Machine-learning estimates, not calculations

{"formula": "4H-SiC", "sg": "P63mc", "case": "Mn on the C site next to a Ni atom at an interstitial site", "xc": "surrogate HSE06", "remark": "shallow levels aren't counted", "transition level above valence band (+2/+1) [eV]": 0.67}
{"formula": "monoclinic HfO2", "case": "substitutional boron on the hafnium sublattice paired with carbon replacing an oxygen atom", "xc": "ML-estimated HSE06", "binding energy (attraction positive) for B_Hf(-1) + C_O(+2) → B_Hf–C_O(+1) [eV]": 3.84}